ML-r2SCAN+rVV10 shifted to the HSE06 gap gives Rb2GeCl4 (space group P2_12_12, no. 18) a photon energy at which the direct absorption coefficient reaches 1 μm⁻¹ of 4.5 eV.

ML-DFT-r2SCAN predicts that Sr4IrAg2 (space group C2/m, no. 12) has a V/N of 33 Å^3/atom.

ML-DFT-r2SCAN gives Ra3SrSb2O9 (space group P-3m1) an electron mass m* in the basal (ab) plane of 0.26 m_e.

ML-DFT-r2SCAN gives Sr4AlIn3As4O4 (space group P-42m, no. 111) (at 300 K) a κ_lat (grain size 100 nm) of 2.4 W/(m K).